At the ML-r2SCAN with HSE06 band edges level, a ScZn/GaAs(110) stack (remark: this method failed a lab check) shows an n-type Schottky barrier of 0.38 eV.
According to ML-r2SCAN+rVV10, amorphous Ti$_{21.9}$Al$_{9.8}$Y$_{6}$O$_{51.7}$N$_{10.6}$ (remark: a learned potential made the glass) has a formation energy of -3.07 eV per atom.